A fitted model's guesses (not calculations)

Calculations on the tetragonal Sr2TiO4(001)/cubic HfW2(100) interface with ML-r²SCAN+rVV10 (remark: this method failed a lab check) yield an ideal work of separation of 2.38 J/m².
With ML-r2SCAN meta-GGA, we obtain for BaY/Al2O3 (remark: a learned potential made the glass; this method failed a lab check) an effective gate work function φm,eff of 3.25 eV.
Calculations on the Fe–Nb antisite pair in ferric niobate (Pnna) (charge: 0) with ML-r2SCAN meta-GGA yield an energy cost of swapping two nearby atoms of 1.04 eV.
With ML-r2SCAN meta-GGA, we obtain for Mg5Zr4 (I4/mmm) a Drude plasma energy ħΩ_p of 2.80 eV.
Calculations on YO2(001) (P42/nmc) with a 3C-Ag(100) overlayer with ML-r²SCAN+rVV10 with HSE06 band edges (remark: this method failed a lab check) yield an n-type SBH of 1.98 eV.
Calculations on a Nb(110) contact to single-layer HfS2 with ML-r²SCAN+rVV10 with HSE06 band edges (remark: this method failed a lab check) yield an n-type SBH of 0.44 eV.
With ML-RPBE, we obtain for Cu2Sn3(21-30) (P63/mmc) an adsorption energy of OH calculated with the RPBE functional of 0.11 eV.
Calculations on Ni2OPt(116) (I4/mmm) with ML-RPBE yield an adsorption energy of CO calculated with the RPBE functional of -1.54 eV.
Calculations on the cubic CuCl(110)/tetragonal CuInS2(103) interface with ML-r²SCAN+rVV10 (remark: this method failed a lab check) yield an ideal work of separation of 0.89 J/m².
Calculations on NaO6RaSbSn(102) (P4/nmm) with ML-r2SCAN meta-GGA yield a surface energy of 1.28 J/m².
Calculations on the LaAlxY1−xO3 (x = 0.25)–LaInO3 heterointerface grown on PrScO3(001) with an ML model of a dielectric-dependent hybrid + spin-orbit coupling (remark: this method failed a lab check) yield a valence-band offset (first layer minus the second layer) of -0.18 eV.
Calculations on Sr3In3Si2 (R-3m) with ML-r2SCAN meta-GGA yield a Drude plasma energy ħΩ_p of 2.92 eV.
With ML-r2SCAN meta-GGA, we obtain for CaMg3O16Sc8 (P1) (remark: without LO-TO splitting) a highest Γ-point phonon frequency of 650 cm^-1.
Calculations on AuLa3O8Sc3 (P63/mmc) with ML-r2SCAN meta-GGA yield a rigidity modulus of 51 GPa.
With ML-r²SCAN+rVV10, we obtain for a PdBi2 contact to single-layer ZrS2 an unrelaxed work of adhesion of 0.47 J/m².
With ML-r2SCAN meta-GGA, we obtain for BaIn4Sn2 (P42/mnm) a formation energy from the elements of -0.27 eV/atom.
Calculations on Ca2AgScF8 (Cmmm) with ML-r2SCAN meta-GGA yield a static dielectric constant κ of 7.3.
Calculations on Hf3Li2Mg2N6 (R-3m) with ML-r2SCAN meta-GGA (remark: without LO-TO splitting) yield a highest Γ-point phonon frequency of 703 cm^-1.
With ML-r2SCAN meta-GGA, we obtain for the (210) surface of Sc3Te (Pnma) a WF of 3.33 eV.
With ML-r2SCAN meta-GGA, we obtain for the CaSi/ZnS(110) interface an areal energy density of the interface of -1.47 J/m².
With ML-r2SCAN meta-GGA, we obtain for Al2Se5Zn2 (C2) a static dielectric constant κ of 8.6.
Calculations on the monoclinic HfSe3(001)/orthorhombic GeSe(001) heterojunction with ML-r²SCAN+rVV10 with HSE06 band edges yield a valence-band offset (film minus the substrate) of -0.60 eV.
With ML-r²SCAN+rVV10, we obtain for Ge2Mn6SeSn3Te12(10-1) (P21/c) a surface energy of 0.39 J/m².
With ML-r²SCAN+rVV10 with HSE06 band edges, we obtain for a chromium-for-germanium substitution in germanium(IV) selenide (I-42d) (remark: further charges may be stable) a transition level ε(1+/0) measured from the VBM of 0.24 eV.
Calculations on a B0.8Hf0.2O0.97N0.42/AlGaAs2 gate stack with ML-r²SCAN with hybrid band edges (remark: a learned potential made the glass; this method failed a lab check) yield a conduction-band offset (insulator minus the semiconductor) of 2.21 eV.
With ML-r²SCAN+U+rVV10 and HSE06, we obtain for Co3(SeO4)2(OH)5·2H2O (P1) a static dielectric constant κ of 6.29.
With ML-HSE06 + spin-orbit coupling, we obtain for ZnS0.0625Se0.9375/GaAs0.6875P0.3125 on Ge(110) (remark: this method failed a lab check) a conduction-band offset (second layer minus the first layer) of 0.05 eV.
Calculations on orthorhombic NiAs(100) with a cubic NbO(100) overlayer with ML-r²SCAN+rVV10 with HSE06 band edges (remark: this method failed a lab check) yield an n-type SBH of 0.54 eV.
With ML-r²SCAN+rVV10, we obtain for Si30Te48S22 glass (remark: a learned potential made the glass) a density of 3.74 g/cm^3.
Calculations on the chalcopyrite CuAlTe2(001)/tetragonal CuGaSe2(110) interface with ML-r²SCAN+rVV10 (remark: this method failed a lab check) yield an ideal work of separation of 0.35 J/m².
With ML-HSE06 + spin-orbit coupling, we obtain for the In0.125Al0.875As0.5P0.5–GaAs heterointerface grown on GaAs(001) (remark: this method failed a lab check) a valence-band offset (first layer minus the second layer) of -0.70 eV.
With ML-r2SCAN meta-GGA, we obtain for lithium orthothiosilicate (Pnma) a static dielectric constant κ of 8.4.